Machine-learning estimates, not calculations

We ran estimated r2SCAN on the Ge_Zn–V_Zn complex in charge state 0 in ZnSe (space group F-43m) (zinc-blende) and found that its energy barrier for diffusion (excluding formation) is 1.76 eV.
When the interstitial Zn atom with charge +1 in C (space group Fd-3m) (diamond-cubic) is calculated with ML-r2SCAN, the diffusion barrier is 0.93 eV.
When Pd migration by the interstitial mechanism in SnO2 (space group P42/mnm) (rutile, charge 0) is calculated with ML-predicted r2SCAN, the migration enthalpy is 0.37 eV.
We ran estimated r2SCAN on migration of interstitial Mn in GeO2 (space group P42/mnm) (rutile, charge +3) and found that its migration enthalpy is 0.87 eV.
We ran surrogate r2SCAN on interstitial Ge, q = 0 in LaAlO3 (space group R-3c) (rhombohedral) and found that its activation energy for migration is 1.06 eV.
We ran surrogate r2SCAN on interstitial zinc diffusion in SiO2 (space group P3221) (α-quartz, charge +1) and found that its hopping barrier for long-range diffusion is 0.12 eV.